Machine-learning estimates, not calculations

With ML-estimated r²SCAN+rVV10, we obtain for Sr(111) on MgTiO3(10−14) (ilmenite structure) (remark: this method failed a lab check: a work of adhesion's change between two substrates) a separation work of 1.12 J m-2.
Calculations on titanium monosilicide (110) deposited on zinc orthostannate (100) [spinel (110)] with ML-estimated r²SCAN+rVV10 (remark: this method failed a lab check: work of separation) yield an ideal work of separation (W_sep) of 2.03 J m-2.
With ML-estimated r²SCAN+rVV10, we obtain for I41/amd YSi2(101) on P63/mmc Co(10-11) an ideal work of separation (W_sep) of 3.75 J m-2.
With ML-estimated r²SCAN+rVV10, we obtain for titanium hydride (101) deposited on silver(110) an ideal work of separation (W_sep) of 1.65 J m-2.
Calculations on Ba₄Ta₂O₉(0001) deposited on hafnium disulfide (0001) with ML-estimated r²SCAN+rVV10 yield an ideal work of separation (W_sep) of 0.3 J m-2.
With ML-estimated r²SCAN+rVV10, we obtain for Fm-3m VN(100) on R-3 CaPdF6(01-12) (remark: this method failed a lab check: work of separation) an ideal work of separation (W_sep) of 2.82 J m-2.
With ML-estimated r²SCAN+rVV10, we obtain for Fddd TiSi2(010) on P63/mmc Os(0001) an ideal work of separation (W_sep) of 4.73 J m-2.
With ML-estimated r²SCAN+rVV10, we obtain for molybdenum phosphide (0001) deposited on SrAs(10-10) (remark: this method failed a lab check: work of separation) an ideal work of separation (W_sep) of 2.51 J m-2.
With ML-estimated r²SCAN+rVV10, we obtain for Y₃TaO₇(110) deposited on yttrium iodide (0001) an ideal work of separation (W_sep) of 0.33 J m-2.
With ML-estimated r²SCAN+rVV10, we obtain for TbMg(100) deposited on silicon diselenide (010) (remark: this method failed a lab check: work of separation) an ideal work of separation (W_sep) of 2.64 J m-2.
With ML-estimated r²SCAN+rVV10, we obtain for C2/m TaAs2(20-1) on P-4m2 Si3Ge(210) [diamond structure (310)] (remark: this method failed a lab check: work of separation) an ideal work of separation (W_sep) of 1.82 J m-2.
With ML-estimated r²SCAN+rVV10, we obtain for Rh(111) on TiO2(100) (rutile structure) (remark: this method failed a lab check: a work of adhesion's change between two substrates) a separation work of 1.14 J m-2.